Machine-learning estimates, not calculations

surrogate HSE06 run on C in Fd3̄m, Sb–Ti complex (Sb_C–Ti_C) finished: binding energy (positive if they attract) (Sb_C(+1) + Ti_C(0) → Sb_C–Ti_C(+1)) = -0.84 eV
ML-predicted HSE06 run on monoclinic HfO₂, Li–W complex (Li_Hf–W_Hf) finished: binding energy (positive if they attract) (Fermi level at the host's own trapped hole's level) = -0.25 eV
estimated HSE06 run on zinc-blende SiGe in F-43m, Sb on Ge's site next to interstitial vanadium (V, which isn't a vacancy), an ordered alloy finished: binding energy (positive if they attract) (between neutral defects) = 0.35 eV
ML-HSE06 run on wurtzite GaN in P63mc, Li on Ga's site next to Ta on Ga's site finished: binding energy (positive if they attract) (between neutral defects) = 5.93 eV